# ML estimates (not calculations)

formula & symmetry & case & functional & remark & (0/+) level relative to the valence band maximum [eV] \\
\hline
V$_2$O$_5$ (vanadium pentoxide) & Pnma & F substituting for O ($\mathrm{F_{O}}$) & ML-HSE06 hybrid DFT & further charges may be stable & 2.39 \\